Estimated by a model fitted to DFT

formula  symmetry  system  method  remark  result
cubic Sc$_2$O$_3$  Ia-3  V$_\text{O}$–S$_\text{O}$ pair  ML-estimated HSE06  -  complex binding energy ((S$_\text{O}$–V$_\text{O}$)′ formed from S$_\text{O}^{×}$ + V$_\text{O}$′, energy cost of separating the pair) 0.27 eV
2H-WSe$_2$  -  Mn$_\text{i}$–K$_\text{W}$ pair  ML-predicted HSE06  -  complex binding energy (Fermi energy at mid-gap, energy cost of separating the pair) 2.75 eV
monoclinic ZrO2  P21/c  Sn on Zr's site next to interstitial vanadium (V, which isn't a vacancy)  ML-predicted HSE06  -  complex binding energy ((Sn$_\text{Zr}$–vanadium$_\text{i}$)′′′ formed from Sn$_\text{Zr}$′′ + vanadium$_\text{i}$′, energy cost of separating the pair) 0.18 eV
monoclinic HfO2  P21/c  interstitial Li next to interstitial Li  ML-HSE06  shallow levels aren't counted  (0/+2) defect level above the top of the valence band 4.99 eV
2H-AlN  -  Ge$_\text{Al}$–Ba$_\text{Al}$ pair  ML-HSE06  shallow levels aren't counted  (-2/0) defect level above the top of the valence band 5.07 eV
wurtzite GaN  P63mc  Sb on Ga's site next to Sn on Ga's site  estimated HSE06  -  complex binding energy ((Sb$_\text{Ga}$–Sn$_\text{Ga}$)$^{••}$ formed from Sb$_\text{Ga}^{••}$ + Sn$_\text{Ga}^{•}$ + e⁻, energy cost of separating the pair) -0.56 eV
α-quartz SiO$_2$  -  P$_\text{Si}$–P$_\text{O}$ pair  ML-predicted HSE06  shallow levels aren't counted  (+1/+2) defect level above the top of the valence band 1.75 eV
cubic C  Fd-3m  Ni$_\text{i}$–Hf$_\text{C}$ pair  ML-HSE06  shallow levels aren't counted  (0/+1) defect level above the top of the valence band 2.23 eV
sinoite (Si$_2$N$_2$O)  -  V$_\text{N}$–Ca$_\text{Si}$ pair  surrogate HSE06  -  complex binding energy ((Ca$_\text{Si}$–V$_\text{N}$)$^{•}$ formed from Ca$_\text{Si}^{×}$ + V$_\text{N}^{•}$, energy cost of separating the pair) 3.3 eV
4H-SiC  -  complex formed by a vanadium substitutional on Si and an Ag substitutional on Si  ML-predicted HSE06  -  complex binding energy ((Ag$_\text{Si}$–vanadium$_\text{Si}$)′ formed from Ag$_\text{Si}$′ + vanadium$_\text{Si}^{×}$, energy cost of separating the pair) 0.94 eV
Cu2O  Pn-3m  B migration by the interstitial mechanism, cuprite, charge +3  ML-estimated r2SCAN  -  migration barrier 1 eV
monoclinic Ga$_2$O$_3$  -  N$_\text{i}$–Fe$_\text{Ga}$ pair  surrogate HSE06  -  complex binding energy ((Fe$_\text{Ga}$–N$_\text{i}$)$^{•}$ formed from Fe$_\text{Ga}^{×}$ + N$_\text{i}^{•}$, energy cost of separating the pair) 0.11 eV
beta-Si3N4  P63/m  interstitial Be next to interstitial Cr  ML-estimated HSE06  -  complex binding energy ((Be$_\text{i}$–Cr$_\text{i}$)$^{••}$ formed from Be$_\text{i}^{••}$ + Cr$_\text{i}^{×}$, energy cost of separating the pair) 1.11 eV
alpha-Al$_2$O$_3$  -  Na$_\text{i}$–Zn$_\text{Al}$ pair  ML-HSE06  -  complex binding energy (Fermi energy at mid-gap, energy cost of separating the pair) 0.71 eV
zincblende GaP  -  V$_\text{Ga}$–Se$_\text{P}$ pair  estimated HSE06  shallow levels aren't counted  (-2/-1) defect level below the bottom of the conduction band 1.46 eV
h-BN  P6$_3$/mmc  H$_\text{i}$–Ca$_\text{B}$ pair  ML-estimated HSE06  shallow levels aren't counted  (-2/0) defect level above the top of the valence band 5.01 eV